* amorphous 79.5GeO2–20.5Al2O3 (mol%): ML-r2SCAN+rVV10 (remark: a learned potential made the glass) cation coordination number (mean) 4.29
* Ba2MgNi16 (space group R3m): ML-r2SCAN abs(P(EF)) 69.0 %